Formula, Space group, Functional, Result
Cu2BeGeSe2S2, No. 4, ML-r2SCANh, electronic contribution to the dielectric constant 7.53
ordered Ba0.5Ca2.5SnBi2O10, No. 4, ML-hybrid DFT (HSE06), electronic contribution to the dielectric constant 4.33
ordered Cs1.5K0.5GaAgF6, No. 2, ML-DFT (r2SCAN), electronic contribution to the dielectric constant 2.38
calcium metaniobate (CaNb2O6), No. 8, ML-DFT (r2SCAN), electronic contribution to the dielectric constant 4.91
yttrium oxyfluoride (YOF), No. 156, ML-hybrid DFT (HSE06), electronic contribution to the dielectric constant 3.10
K3Gd(BO3)2, P4/mbm, ML-DFT (r2SCAN), electronic contribution to the dielectric constant 2.81
calcium aluminum titanium oxide (CaAl2TiO6), No. 15, ML-hybrid DFT (HSE06), electronic contribution to the dielectric constant 3.10
Cs3PS4, No. 62, ML-hybrid DFT (HSE06), electronic contribution to the dielectric constant 3.37
indium potassium fluoride (In3KF7), No. 8, ML-hybrid DFT (HSE06), electronic contribution to the dielectric constant 2.72
lithium copper fluoride (Li2CuF6), No. 58, ML-hybrid DFT (HSE06), electronic contribution to the dielectric constant 2.78
zinc indium selenide (ZnIn2Se4), No. 121, ML-DFT (r2SCAN), high-frequency dielectric constant ε_∞ (r2SCAN) 6.83
calcium potassium fluoride (CaK2F8), No. 97, ML-hybrid DFT (HSE06), electronic contribution to the dielectric constant 2.26
ZnGa4SnTe2As2, No. 82, ML-DFT (r2SCAN), high-frequency dielectric constant ε_∞ (r2SCAN) 12.8
PbGeS2, No. 26, ML-DFT (r2SCAN), high-frequency dielectric constant ε_∞ (r2SCAN) 11.5
nickel rhodium oxide (Ni2Rh2O5), No. 32, ML-r2SCAN+U and HSE06, electronic contribution to the dielectric constant 6.67
SrAs4PbO12, No. 2, ML-hybrid DFT (HSE06), electronic contribution to the dielectric constant 3.20
ordered Mg0.5Zn0.5S, No. 122, ML-r2SCANh, electronic contribution to the dielectric constant 4.38
potassium gadolinium sulfide (KGdS2), No. 166, ML-hybrid DFT (HSE06), electronic contribution to the dielectric constant 4.43
SrAu2GeO2S2, No. 5, ML-hybrid DFT (HSE06), electronic contribution to the dielectric constant 5.15
potassium tin selenide (K2Sn2Se5), No. 15, ML-DFT (r2SCAN), high-frequency dielectric constant ε_∞ (r2SCAN) 5.99
AgGe2BO6, No. 15, ML-hybrid DFT (HSE06), electronic contribution to the dielectric constant 3.06
holmium niobium molybdenum oxide (Ho2Nb3MoO10), No. 92, "ML-HSE06, on the structure from r2SCAN+U", electronic contribution to the dielectric constant 6.02
iron copper oxide (FeCuO3), No. 167, ML-hybrid DFT (HSE06), electronic contribution to the dielectric constant 11.1
BaZn2Se3, P-1, ML-r2SCAN and r2SCAN+rVV10, electronic contribution to the dielectric constant 6.00
C26H20O4, No. 2, "ML-HSE06, on the structure from r2SCAN+rVV10", HSE06 electronic dielectric constant 3.13
LiSm2TeO6, No. 1, ML-hybrid DFT (HSE06), electronic contribution to the dielectric constant 4.05
LiSb3O8, No. 14, ML-r2SCANh, electronic contribution to the dielectric constant 3.78
ordered Ba0.5Ca0.5S, No. 62, ML-r2SCAN and r2SCAN+rVV10, electronic contribution to the dielectric constant 4.60
potassium barium oxide (K2BaO2), No. 166, ML-DFT (r2SCAN), electronic contribution to the dielectric constant 3.31
InYSeS2, No. 9, ML-DFT (r2SCAN), high-frequency dielectric constant ε_∞ (r2SCAN) 5.88
K2SI2Cl4, No. 139, ML-r2SCAN and r2SCAN+rVV10, electronic contribution to the dielectric constant 5.18
MgHg2Se3, P2/c, ML-r2SCAN and r2SCAN+rVV10, electronic contribution to the dielectric constant 8.1